Surrogate-model predictions

Formula & Case & Theory & Migration barrier [eV] \\
\hline
polar orthorhombic HfO$_{2}$ & S–vacancy pair moving on the O sublattice, charge state -2 & estimated r2SCAN & 3.41 \\